Machine-learning estimates, not calculations

surrogate r2SCAN+rVV10 run on NiAl(110) on CoSi(110) (FeSi structure) (remark: this method has passed no lab check, and failed one on pairs that react) finished: work of separation (WoS) = 2.79 J/m^2
surrogate r2SCAN+rVV10 run on Im-3m W(110) on P6/mmm YB2(10-11) finished: work of interfacial separation = 3.58 J/m^2
surrogate r2SCAN+rVV10 run on Pnma NiSi(001) on Fm-3m LiCl(100) (remark: this method failed a lab check: work of separation) finished: work of interfacial separation = 0.36 J/m^2
surrogate r2SCAN+rVV10 run on YSe(100) on PtSi(011) finished: work of interfacial separation = 1.89 J/m^2